CCoFe2In (P6mm)
functional: ML-DFT (r2SCAN)
resistivity times mean free path: 29.5 ×10⁻¹⁶ Ω m²

GdK3O6Sc2 (C2/m)
functional: ML-DFT (r2SCAN)
cohesive energy: 5.63 eV/atom

Au3SbS3 (R3c), at 300 K
functional: ML-DFT (r2SCAN)
four phonon percent of heat carrying phonons scattering: 21.9

Ca2IrPt3Sn4 (P-4m2)
functional: ML-DFT (r2SCAN)
colour CIELAB (L*): 81.1

amorphous As58Se24Te18
functional: ML-r²SCAN+rVV10
remark: a learned potential made the glass
mean coordination: 2.6

CdK6Br8 (I-4)
functional: ML-r²SCAN+rVV10 shifted to the HSE06 gap
Abbe number: 33.2

YTi7MnCu11Pd (Imm2)
functional: ML-DFT (r2SCAN)
reflectance (650 nm): 54.1 %

HfMoNbZn (P4mm)
functional: ML-DFT (r2SCAN)
remark: probably metallic, and in good metals electrons carry most of the heat
minimum lattice thermal conductivity: 0.736 W/(m K)